Machine-learning estimates, not calculations

rutile titanium(IV) oxide (P4₂/mnm), Si hopping between interstitial positions, neutral by surrogate r2SCAN → migration barrier 0.9 eV
bixbyite scandium sesquioxide (Ia3̄), W hopping between interstitial positions, neutral by ML-HSE06 → migration barrier 1.99 eV
bulk 2H-tungsten(IV) selenide (P6₃/mmc), Ge hopping between interstitial positions, -2 charge state by ML-predicted HSE06 → migration barrier 1.25 eV
C54 titanium disilicide (Fddd), Si-vacancy-assisted migration of Si-site Sn by ML-estimated r2SCAN → migration barrier 1.1 eV
rutile tin(IV) oxide (P4₂/mnm), Sn-vacancy-assisted migration of Sn-site Ag, -6 charge state by estimated HSE06 → migration barrier 2.11 eV
rhombohedral lanthanum aluminium oxide (R3̄c), Sb hopping between interstitial positions, +1 charge state by ML-HSE06 → migration barrier 1.13 eV
bixbyite diindium trioxide (Ia3̄), Cr hopping between interstitial positions, +2 charge state by ML-estimated r2SCAN → migration barrier 1.16 eV
zinc-blende ZnS (F4̄3m), vanadium hopping between interstitial positions, +1 charge state by ML-r2SCAN → migration barrier 1.05 eV
wurtzite gallium mononitride (P6₃mc), Mn hopping between interstitial positions, +1 charge state by ML-estimated HSE06 → migration barrier 1.27 eV
α-quartz silicon(IV) oxide (P3₂21), F hopping between interstitial positions, +1 charge state by ML-predicted HSE06 → migration barrier 1.6 eV
rutile germanium(IV) oxide (P4₂/mnm), H hopping between interstitial positions, -1 charge state by ML-estimated r2SCAN → migration barrier 0.8 eV
MoS2 (P63/mmc), Ta migration by the interstitial mechanism, bulk 2H, charge +3 by ML-estimated HSE06 → migration barrier 1.5 eV